These calculated values have been blurred a little, so none is exact.

Evaluating the energy change on moving the impurity from bulk germanium to the interface for an interstitial O atom at the Si0.5Ge0.5-on-Ge(001) interface (0.78·10¹⁴ at./cm²) (remark: the alloy is an ordered stand-in) with approximate r2SCAN meta-GGA gives -1.87 eV.
If approximate r2SCAN+rVV10 is used for Pbca PdS2(001) on F-43m GaP(100), the resulting work of separation W_sep is about 1.17 J/m^2.
Entry for the P(Ge)–Al(Ge) center in germanium: approximate HSE06 hybrid DFT binding energy Eb (> 0 is attractive) for neutral pair from neutral constituents = about 1.46 eV.
With the approximate r2SCAN meta-GGA functional, the unrelaxed interfacial separation energy per unit area for HfSiO4 covered by crystalline Hf3TaN4, with 4.5 O/nm² at the interface (remark: a learned potential made the glass) works out to 3.6 J/m^2.
Within the approximate HSE06 hybrid DFT approximation, the charge-state transition level (0/1-) under the CBM for the H(i)–v(Si) center in 4H-silicon carbide (remark: v_Si–H_i can rearrange into a lower defect) takes the value 1.5 eV.
Checked the approximate r2SCAN+rVV10 with HSE06 band edges valence band discontinuity ΔEv (positive if higher in the bottom layer) for the WSi2N4/GaTe vdW heterojunction (remark: this method failed a lab check: barrier for holes) and got -0.1 eV.
Question: For R3m BaTiO3(11-20) on Cmc21 ZrGeTe4(010), what is the valence band discontinuity ΔEv (positive if higher in the film) in approximate r2SCAN+rVV10 with HSE06 band edges? Answer: about -2.33 eV.
The approximate HSE06 hybrid DFT 3D migration energy barrier Em for diffusion of the S(N)-v(N) complex in boron nitride (F-43m, zinc-blende, charge state +2) is 7.62 eV.
The table lists the approximate r2SCAN (Ansatz, on a learned potential's structure, coarse mesh) segregation energy per defect for a Σ13(134) molybdenum grain boundary containing one vacancy at the small-volume site per 2-fold cell as -0.24 eV.
